All values below are estimates from a machine-learned model of what the named method would give, not calculations or measurements. Some random noise has been added.

With the ML-HSE06 functional, the pair binding energy (neutral pair from neutral constituents, isolated defects minus complex) for a defect pair of a vacant nitrogen site and substitutional nickel on the nitrogen site in Si2N2O (Cmc21) works out to 1.8 eV.
The ML-HSE06 result for the binding energy (neutral pair from neutral constituents, positive = bound) of an interstitial Hf atom next to a Mg dopant on a Ga site in beta-Ga2O3 is 5.4 eV.
For the Cl_i–Pt_i complex in MgO (magnesium oxide), the association energy for neutral pair from neutral constituents (positive means attraction) expected from ML-HSE06 is about 4.8 eV.
Result for a Va_F-Ge_Ca pair in CaF₂ (calcium fluoride) (Fm3̄m), ML-HSE06 level, binding energy (positive if they attract) (between neutral defects): 0.8 eV.
